Estimates, from a fitted model

For each compound: ML-estimated highest phonon frequency [meV]; ML-estimated formation energy [eV/atom]; ML-estimated average atomic volume [Å³ per atom]
NaLaN4O12, 187 -1.01 13.0
BaNa2Se2O6, 99.2 -1.85 15.9
CuMgS3, 53.9 -0.76 18.0
Mn2TeO6, 96.9 -1.66 10.9
RbNdBP2HO9, 223 -2.77 12.7
Ba2ErNbS6, 52.6 -1.98 25
YSiC, 107 -0.55 15.8
TaAg3S4, 50.2 -0.54 25